Learned estimates of DFT results for real and hypothetical materials.

Mn₁₄U₃Y₁₈Si₁₂Se₂₅ in P3̄m1, trigonal
functional: ML-HSE06
estimated bandgap: 0.06 eV

Ga₃Ge₂ in P4/mbm, tetragonal, (221) surface plane
functional: ML-r2SCAN
surface energy: 0.54 J/m²

ordered Mg₀.₅Zn₀.₅BeSe₁.₅S₀.₅ in Pm, monoclinic
functional: ML-r2SCAN+rVV10
modulus of rigidity: 35.1 GPa

a-Zr₀.₈Sc₀.₂O₁.₉/ML WS₂ insulator-semiconductor interface
functional: ML-r2SCAN with hybrid band edges
remark: a learned potential made the glass; this method failed a lab check
CBO (insulator relative to the semiconductor): 1.61 eV

C₄F₁₂Si in Pnma, orthorhombic
functional: ML-r2SCAN+rVV10
effective mass of electrons: 2.76 mₑ

Ca₂Na₅C in R3̄m, rhombohedral
functional: ML-r2SCAN
bulk resistivity at room temperature: 6.7 μΩ cm

LiCu3TiS4 in P-43m, Pm on Cu's site
functional: ML-DD-RSH-CAM
remark: further charges may be stable; 4f levels left out
(0/+) donor level above the valence band: 2.27 eV

C₈H₁₉ClAlN in P1̄, triclinic
functional: ML-r2SCAN+rVV10
valence-band hole effective mass: 10.4 mₑ

Cs₂CoF₆ (caesium hexafluorocobaltate(IV)) in Fm3̄m, cubic
functional: ML-r2SCAN+U and HSE06
low-frequency dielectric constant: 4.68

NaNO in P2₁/c, monoclinic, Cl replacing O (Cl_O)
functional: ML-HSE06
remark: further charges may be stable
(0/+) donor level above the valence band: 1.50 eV

Fm3̄m PbS(110)/I4₁/a HfGeO₄(001) heterointerface
functional: ML-r2SCAN+rVV10 with HSE06 band edges
valence-band offset (film minus the substrate): 3.83 eV

GeP₂S₆ in R3, rhombohedral
functional: ML-r2SCAN+rVV10
remark: without LO-TO splitting
highest phonon wavenumber at q = 0 (without LO–TO splitting): 576 cm⁻¹

SrCo4O7 in C2/c, Sr migration by the interstitial mechanism, charge: 2, path: the easiest
functional: ML-HSE06 on a learned potential's paths
migration energy: 0.77 eV

Hg0.125Cd0.875Te/Hg0.375Cd0.625Te on CdTe(001)
functional: ML-HSE06 + spin-orbit coupling
remark: this method failed a lab check
conduction-band offset (second layer minus the first layer): -0.30 eV

F-43m ZnSe(110) on P42/mnm GeO2(110), fit 2
functional: ML-r2SCAN+rVV10
remark: this method failed a lab check
ideal work of separation (W_sep): 0.48 J/m²

Mg2Zr3TiC2 in P3m1
functional: ML-r2SCAN
plasma frequency ω_p: 3.04 eV

TiCu/diamond(110) stack
functional: ML-r2SCAN
energy per unit interface area: 2.37 J/m²

CrCuCaS₃ in P2₁/m, monoclinic
functional: ML-r2SCAN
modulus of rigidity: 39.1 GPa

P4₂/nmc HfO₂(001)/C2/m As₂Te₃(001) heterointerface, lattice match 2
functional: ML-r2SCAN+rVV10 with HSE06 band edges
valence-band offset (film minus the substrate): -3.67 eV

Co3Ir2 in C2/m
functional: ML-r2SCAN
formation energy: 0.06 eV atom⁻¹

R3̄m MoB₂(101̄4) contact on P6₃/mmc YSF(0001)
functional: ML-r2SCAN+rVV10 with HSE06 band edges
remark: this method failed a lab check
Schottky barrier Φ_n: 1.03 eV

Ga₂VSc₅Zr₃N₆ in P4₂/mnm, tetragonal
functional: ML-r2SCAN
estimated bandgap: 0.00 eV

Al₂Ag₉Sr in I4₁/amd, tetragonal
functional: ML-r2SCAN
plasma frequency ω_p: 4.33 eV

LiInO2 in R-3m, (0001) surface, from the bulk band edges
functional: ML-r2SCAN
valence band maximum below the vacuum level: 4.88 eV